Estimates, from a fitted model

TaCo (Pm-3m, no. 221) has a room-temperature ML-estimated second-order elastic constant C11 of 300 GPa. Importantly, the ML-estimated elastic constant c11 of Zn0.3Al0.7 is 97 gigapascals.